Estimates for ideal, clean interfaces

a film of Nb5B6(010) on FeNi3(100) was studied in estimated r²SCAN+rVV10, where its work of separation equals 4.9 J/m².

Within estimated r²SCAN+rVV10, a film of Hf2Ge(101) on NaTlO2(10-14) (remark: this method failed a lab check: work of separation) is found to have a work of separation of 3.6 J/m².

Within estimated r²SCAN+rVV10, a film of V8N(100) on Nb2Se3(10-1) is found to have a work of separation of 2.8 J/m².

a film of WC(11-20) on Mg(10-11) was studied in estimated r²SCAN+rVV10, where its work of separation equals 2.7 J/m².

Within estimated r²SCAN+rVV10, a film of Hf3Al3C5(0001) on HfB2(11-20) is found to have a work of separation of 3.3 J/m².

a film of CaO(100) on NiTiO3(10-11) was studied in estimated r²SCAN+rVV10, where its work of separation equals 1.1 J/m².

a film of AlAs(110) on GaP(100) was studied in estimated r²SCAN+rVV10, where its work of separation equals 1.1 J/m².

Within estimated r²SCAN+rVV10, a film of NaAlF4(010) on HoNiSb(110) is found to have a work of separation of 0.5 J/m².

a film of PdGa(100) on HfIr3(100) was studied in estimated r²SCAN+rVV10, where its work of separation equals 3.9 J/m².

Within estimated r²SCAN+rVV10, a film of YSi(111) on monoclinic Al2O3(100) (remark: this method failed a lab check: work of separation) is found to have a work of separation of 0.6 J/m².

Within estimated r²SCAN+rVV10, a film of TaS2(0001) on TaC(100) is found to have a work of separation of 1.2 J/m².

Within estimated r²SCAN+rVV10, I4/m Nb5Te4(110) on C2/m Hf2Te(001) is found to have a work of separation of 1.3 J/m².

Within estimated r²SCAN+rVV10, a film of rhombohedral BaTiO3(11-20) on TlBr(100) is found to have a work of separation of 0.3 J/m².

a film of ZrSi(001) on Re(0001) was studied in estimated r²SCAN+rVV10, where its work of separation equals 4.2 J/m².

a film of monoclinic MoO2(10-1) on CuAl2(110) was studied in estimated r²SCAN+rVV10, where its work of separation equals 2.6 J/m².

Within estimated r²SCAN+rVV10, a film of Ni3Sn4(001) on TeO2(100) (remark: this method failed a lab check: work of separation) is found to have a work of separation of 0.6 J/m².

a film of Ni2B(101) on AlF3(10-11) was studied in estimated r²SCAN+rVV10 (remark: this method failed a lab check: work of separation), where its work of separation equals 0.6 J/m².

a film of YCu5(10-10) on Hf5Te4(110) was studied in estimated r²SCAN+rVV10, where its work of separation equals 1.6 J/m².

a film of IrO2(101) on NdAlO3(0001) was studied in estimated r²SCAN+rVV10 (remark: this method failed a lab check: work of separation), where its work of separation equals 2.1 J/m².

a film of Ni(100) on CaCd2P2(0001) was studied in estimated r²SCAN+rVV10 (remark: this method failed a lab check: work of separation), where its work of separation equals 2.3 J/m².

Within estimated r²SCAN+rVV10, a film of ScNbO4(010) on RbErO2(0001) is found to have a work of separation of 0.3 J/m².

I-42d AgInS2(110) on Fm-3m Rb2O(110) was studied in estimated r²SCAN+rVV10, where its work of separation equals 1.2 J/m².

a film of hexagonal NbN(10-10) on BaHI(001) was studied in estimated r²SCAN+rVV10 (remark: this method failed a lab check: work of separation), where its work of separation equals 0.3 J/m².

Within estimated r²SCAN+rVV10, a film of V2AlC(0001) on GeAsSe(001) (remark: this method failed a lab check: work of separation) is found to have a work of separation of 2.4 J/m².